Estimated by a model fitted to DFT

When hexagonal WC(11-20) on top of cubic CoGa(110) is calculated with ML-predicted r2SCAN+rVV10, the W_sep is 3.9 J/m². When CsCl-type TmTl(111) on top of tetragonal Mo2B(101) is calculated with ML-predicted r2SCAN+rVV10, the W_sep is 3 J/m². We ran ML-predicted r2SCAN+rVV10 on MAX-phase Ti2AlN(10-10) on top of trigonal Te(10-10) (remark: this method failed a lab check: work of separation) and found that its W_sep is 1.7 J/m². We ran ML-predicted r2SCAN+rVV10 on Fm-3m Co2MnSi(111) on P42/mnm SnO2(100) (remark: this method failed a lab check: work of separation) and found that its W_sep is 2.3 J/m².